Ca2ScGe4Al [P4/nmm], (1 1 3) face; ML-RPBE; DFT (RPBE) adsorption energy for N* -0.52 eV
Ti5Ga [P-62m], (10-10) face; ML-RPBE; DFT (RPBE) adsorption energy for Cl* -2.56 eV
BaV2O6 [Immm], (1 1 0) face; ML-DFT-r2SCAN; meta-GGA (r2SCAN) adsorption energy for *N 2.64 eV
Sc4Zn2GaAl [R-3m], (11-20) face; an ML model of the study of adsorption in HSE06 (starting from r²SCAN+rVV10's structures); DFT-HSE06 adsorption energy of atomic hydrogen -1.03 eV